Q: What does ML-r2SCAN+rVV10 with HSE06 band edges give for scandium(0001) on a silicon carbide (10−10) (4H structure) substrate?
A: The Schottky barrier height for electrons is 1.5 eV.

Q: What does ML-r²SCAN give for ruthenium aluminide on aluminum arsenide (001)?
A: The interface energy is 1.2 J/m².

Task: estimate the ML-r2SCAN+rVV10 result for tetragonal niobium phosphide (101) on orthorhombic barium zinc fluoride (110) (remark: this method failed a lab check).
Answer: separation work 1.1 J/m²

Task: estimate the ML-r²SCAN result for trigonal Ba4O3(OH)2 (P-3m1).
Answer: effective mass of holes 3.0 m0